Values estimated by a neural network for materials that may not exist:

Compound; Symmetry; System; Theory; Remark; Result
FeCu3; Fm-3m; -; ML-r²SCAN, quasi-harmonic to first order; -; αV/3 at 300 K (r2SCAN) 14.7 10⁻⁶/K
SrCl2 (10-10); P3121; -; ML-r²SCAN; -; ionization potential 7.31 eV
NaLi2(NH)(NH2); Pm; (101) surface; ML-r²SCAN; -; ionization potential 3.29 eV
RbHSO4; P21/c; -; ML-r²SCAN; -; predicted bandgap 6.28 eV
CsGd2Ni4As4O2; I4/mmm; -; ML-r²SCAN; -; modulus of elasticity in shear 32.3 GPa
W3Te2Se4; P-6m2; F incorporated on the Te sublattice (FTe); ML-DD-RSH-CAM; further charges may be stable; E(+/0) - E_VBM 1.01 eV
cubic Al(110)/trigonal SrMg2As2(10-11) stack, fit 3; -; -; ML-r²SCAN+rVV10 with HSE06 band edges; this method failed a lab check; barrier height ΦBn 0.72 eV
Mg3MnNbPbO9 (100); P-1; -; ML-r²SCAN; -; surface energy 0.82 J/m2
Ba2Zn3Se5; I-4m2; Nd incorporated on the Ba sublattice (NdBa); ML-HSE; "further charges may be stable; 4f levels left out"; E(+/0) - E_VBM 2.19 eV
S13H13BrBi2O2; P21; -; ML-r²SCAN+rVV10; -; CBM effective mass 2.18 m₀
ZnGaTiN3; P21; N vacancy (VN); ML-HSE; further charges may be stable; E(+/0) - E_VBM 2.65 eV
Ag alloyed with Zn (T = 600 K); -; -; ML-r²SCAN; -; grain boundary segregation free energy -0.14 eV